# Predictions of a model fitted to DFT for possibly hypothetical materials

When orthorhombic Y₃SnS₆ in Cmc2₁ is calculated with ML-r2SCAN+rVV10, the minimum plasma energy ħω_p is 0.38 eV.

When monoclinic MnNi₉Cu₂ in P2/m is calculated with ML-r2SCAN, the minimum plasma energy ħω_p is 5.31 eV.